{"formula": "Ga5BiO9", "sg": "Cmc2_1", "case": "evaluated at temperature T = 300 K", "xc": "ML-r2SCAN meta-GGA", "isotopically pure κph [W/(m K)]": 2.05}
{"formula": "CaYCuS3", "sg": "Pnma", "case": "at 300 K", "xc": "ML-r2SCAN meta-GGA", "isotopically pure κph [W/(m K)]": 2.20}